These calculated values have been blurred a little, so none is exact.

This section concerns the (V_{W} + N_{Se}) complex in 2H-tungsten(IV) selenide, whose binding energy (positive if they attract) (Fermi level at mid-gap) in approximate HSE06 is -0.2 eV.
Estimated binding energy (positive if they attract) (between neutral defects) for the (Sc_{Ga} + In_{Ga}) complex in gallium mononitride (approximate HSE06): about 0.2 eV.
Next is N_{i} diffusion in tetragonal hafnium(IV) silicate (I4_1/amd, zircon-type, charge state +3), where approximate r2SCAN puts the migration barrier (in all three dimensions) at 2.19 eV.
Approximate r²SCAN with HSE06 band edges | Ca2In in contact with 3C-SiC(110) (remark: this method failed its lab check) | hole barrier | about 1.36 eV
For the conduction offset (film less substrate) of Pnma SrV2O6(001) on P4/nmm SnO(001), approximate r²SCAN+rVV10 with HSE06 band edges yields about 0.54 eV.
If you need the shift of the electron barrier for Si-site As at the junction of amorphous Ti0.50Si0.50 with Si (sample no. 26, layer 2, site no. 2, local environment: 1 Ti, 4 Si), approximate r²SCAN (Ansatz, on VASP's structure) gives 0.1 eV.
The predicted lowest energy found relative to the nearest pair (charge +2, 5.87 Å apart) for the (Sn_{In} + Sn_{In}) complex in CuAu-I ordered InGaAs2 (P-4m2, an ordered alloy) (remark: Sn_In–Sn_In(+2) can rearrange into a lower defect), using approximate r2SCAN, is about -0.18 eV.
The table lists the approximate r2SCAN energy relative to the main interface site (in place of Ge, in the second atomic layer of Si0.5Ge0.5) for In substituting for Ge or Si at the Si0.5Ge0.5/Si(110) heterointerface (1.19×10¹⁴ per cm²) (remark: the alloy is an ordered stand-in) as about 0.0 eV.
When the interface of Si0.5Ge0.5 on Ge(001) (remark: the alloy is an ordered stand-in) is treated with approximate HSE06, the conduction band offset (Si0.5Ge0.5 less Ge) is -0.24 eV.
Entry for the (V_{O} + La_{Zr}) complex in monoclinic hafnium zirconate (Pc, an ordered alloy): approximate r2SCAN transition level above valence band (+2/+1) = about 0.23 eV.
The conduction offset (film less substrate) for MgTe2O5(010) (Pbcn) deposited on Ba2PbO4(112) (I4/mmm), according to approximate r²SCAN+rVV10 with HSE06 band edges, is about 2.04 eV.
System: antimonene on ZnPS3 (remark: this method failed a lab check: barrier for holes); functional: approximate r²SCAN+rVV10 with HSE06 band edges; hole barrier from the lower sheet into the upper: -2.23 eV.
Turning to the (Mg_{Hf} + C_{O}) complex in ferroelectric orthorhombic hafnium(IV) oxide, the approximate HSE06 metastable transition level below conduction band (+4/+3) amounts to about 2.79 eV.
The binding energy (positive if they attract) (Be_C(-2) + Si_C(0) → Be_C–Si_C(-2)) obtained with approximate r2SCAN for the (Si_{C} + Be_{C}) complex in cubic carbon (Fd-3m) is -2.17 eV.
As for a substitutional Te impurity (Ge or Si site) at the Ge-on-Si(110) interface (1.59×10¹⁴ per cm²), the partition energy (inside Ge less inside Si) with approximate HSE06 comes out at -0.29 eV.
The short answer is that the approximate r2SCAN metastable transition level above valence band (0/-1) for the (N_{O} + Ca_{Y}) complex in cubic yttrium sesquioxide (Ia-3) is 1.00 eV.
